{"formula": "CdTe", "sg": "F-43m", "xc": "ML-r2SCAN", "r2SCAN electronic dielectric constant": 7.50}
{"formula": "Sc₂Al₄Zn₂Ga₄CuNi₃", "sg": "R3̄m, rhombohedral", "xc": "ML-r2SCAN", "bulk modulus K [GPa]": 114}
{"formula": "BaUSiO₆", "sg": "P3̄1c, trigonal", "xc": "ML-r2SCAN", "mh* [m_e]": 2.79}
{"formula": "amorphous Sb65Sr35 oxide", "xc": "ML-r²SCAN+rVV10", "remark": "a learned potential made the glass", "mass per unit volume [g cm⁻³]": 5.27}